Surrogate-model predictions

* P4/mmm TiAlN2(001) [rock salt (100)] on Fm-3m Ar(110): surrogate r²SCAN+rVV10 (remark: this method failed a lab check: work of separation) work of separation 0.24 J/m²
* MgRh2O4 (110) with a CuAlTe2 (110) overlayer: surrogate r²SCAN+rVV10 work of separation 2.21 J/m²
* A15 W (110) with a Co2FeSi (111) overlayer: surrogate r²SCAN+rVV10 work of separation 5.81 J/m²
* Y3Ge5 (001) with an IrGe (001) overlayer: surrogate r²SCAN+rVV10 work of separation 2.43 J/m²
* Fm-3m Pb(111) on Pmmn Cu3Ge(001): surrogate r²SCAN+rVV10 work of separation 1.56 J/m²
* Ga (010)/Li3PO4 (010) interface: surrogate r²SCAN+rVV10 (remark: this method failed a lab check: a work of adhesion's change between two substrates) work of separation 0.37 J/m²
* I4/mcm Nb5Si3(101) on P63/mmc Dy(10-10): surrogate r²SCAN+rVV10 work of separation 3.13 J/m²
* P42/mnm MoO2(100) on I4/mmm TiH2(101): surrogate r²SCAN+rVV10 work of separation 2.48 J/m²
* P-4m2 Si3Ge(112) [diamond structure (110)] on Cc Cu2SiSe3(010): surrogate r²SCAN+rVV10 work of separation 2.03 J/m²
* Ti3SiC2 (0001) with a PtSi (100) overlayer: surrogate r²SCAN+rVV10 work of separation 4.49 J/m²
* P63/mmc Co(10-11) on C2/m CoGe(001): surrogate r²SCAN+rVV10 work of separation 3.4 J/m²
* TiRe (110) with a ZrN (100) overlayer: surrogate r²SCAN+rVV10 work of separation 3.44 J/m²